Estimates for ideal, clean interfaces

Crystal	Functional	Remark	Work of separation [J/m²]
Mo2GaC(0001) (P63/mmc)/B6O(10-11) (R-3m) interface	ML-predicted r²SCAN+rVV10	this method failed a lab check: work of separation	4.22
SrAg5(11-21) (P6/mmm)/K2S3(010) (Cmc21) interface	ML-predicted r²SCAN+rVV10	this method failed a lab check: work of separation	1.35
NiGe(101) (Pnma)/Hf3Ge2(100) (P4/mbm) interface	ML-predicted r²SCAN+rVV10	-	3.3
Cu2SnTe3(010) (Imm2)/W5Si3(101) (I4/mcm) interface	ML-predicted r²SCAN+rVV10	-	2.02
YNi2(110) (Fd-3m)/Ru2Si(010) (Pnma) interface	ML-predicted r²SCAN+rVV10	-	4.14
ScAl3(100) (Pm-3m)/Mg3Sb2(10-11) (P-3m1) interface	ML-predicted r²SCAN+rVV10	this method failed a lab check: work of separation	0.91
Rh(111) (Fm-3m)/Bi2In4S9(001) (P21/m) interface	ML-predicted r²SCAN+rVV10	this method failed a lab check: work of separation	2.05
CuAu(110) (P4/mmm)/Si(100) (Fd-3m) interface	ML-predicted r²SCAN+rVV10	this method failed a lab check: work of separation	2.39